# Machine-learning estimates for possibly hypothetical materials

Formula  Space group  Case  Theory  Remark  Result
V4SiS8  F-43m  -  ML-DFT (r2SCAN)  -  electronic permittivity by r2SCAN 10
KNbO3/PbHfO3 heterojunction (substrate: NdGaO3(001))  -  -  an ML model of a dielectric-dependent hybrid + SOC  this method failed a lab check  electron barrier from the first layer into the second 1.1 eV
MgTa2O6(100) covered by Cu2HgGeS4(001)  -  -  ML-r2SCAN+rVV10  this method failed a lab check  work of separation 0.3 J/m²
ScSeO4  Pc  (010) face  ML-DFT (r2SCAN)  -  ionization energy 7.4 eV
Ho2CF2  P-3m1  carbon vacancy (V_C)  ML-r2SCAN with HSE06 band edges  further charges may be stable; 4f levels left out  transition level above valence band (0/-1) 2.1 eV
C13H14Co  Pc  -  ML-hybrid DFT (HSE06)  -  estimated band gap 2.7 eV
Hg(O2)S4  P-1  -  ML-r2SCAN+rVV10  without LO-TO splitting  top optical phonon 962 cm-1
fcc gold  -  isolated Ru solute atom  ML-DFT (r2SCAN)  -  heat of solution from its element 1.4 eV